| Crystal | Space group | Theory | Result |
|---|---|---|---|
| Ca3C3Te | Cmcm | ML-r2SCAN meta-GGA | gap slope with pressure -16 meV/GPa |
| Ba2InGeO6 | Fm-3m | ML-r2SCAN meta-GGA | absorption of a small sphere in water (700 to 1350 nm) 16.8 μm²/μm³ |